MnTi(CrO4)3 in P-1 by ML-r2SCAN+U (remark: without LO-TO splitting) => top zone-centre optical mode 1018 cm^-1
GdSc5N6 in C2/m by ML-r²SCAN (remark: without LO-TO splitting) => top zone-centre optical mode 623 cm^-1
Ga2Te3 in Imm2 by ML-r2SCAN+rVV10 (remark: without LO-TO splitting) => top zone-centre optical mode 237 cm^-1
MgZn$_5$O$_6$ in Cm, monoclinic by ML-r²SCAN (remark: without LO-TO splitting) => top zone-centre optical mode 565 cm^-1
NaCa$_4$MnNiO$_7$ in P2/c, monoclinic by ML-r2SCAN+U (remark: without LO-TO splitting) => top zone-centre optical mode 593 cm^-1
NiMo$_2$O$_7$ in C2, monoclinic by ML-r2SCAN+U (remark: without LO-TO splitting) => top zone-centre optical mode 968 cm^-1
Li2US3 in C2/m by ML-r2SCAN+rVV10 (remark: without LO-TO splitting) => top zone-centre optical mode 349 cm^-1
TaFe$_5$ in F$\bar{4}$3m, cubic by ML-r²SCAN (remark: without LO-TO splitting) => top zone-centre optical mode 399 cm^-1
CrPSe$_4$ in P$\bar{1}$, triclinic by ML-r2SCAN+rVV10 (remark: without LO-TO splitting) => top zone-centre optical mode 483 cm^-1
Li7USe6 in R3 by ML-r²SCAN (remark: without LO-TO splitting) => top zone-centre optical mode 375 cm^-1
BaLu2S4 in Fd-3m by ML-r²SCAN (remark: without LO-TO splitting) => top zone-centre optical mode 329 cm^-1
CaCr$_4$(PO$_4$)$_4$ in P1, triclinic by ML-r2SCAN+U (remark: without LO-TO splitting) => top zone-centre optical mode 1208 cm^-1
Ca$_2$As$_2$F in C2/c, monoclinic by ML-r²SCAN (remark: without LO-TO splitting) => top zone-centre optical mode 319 cm^-1
BaErNaS$_3$ in C2/m, monoclinic by ML-r²SCAN (remark: without LO-TO splitting) => top zone-centre optical mode 284 cm^-1
KNaWS$_4$ in P2$_1$/m, monoclinic by ML-r2SCAN+rVV10 (remark: without LO-TO splitting) => top zone-centre optical mode 488 cm^-1
Bi2O2(SO4) in C2/c by ML-r²SCAN (remark: without LO-TO splitting) => top zone-centre optical mode 1101 cm^-1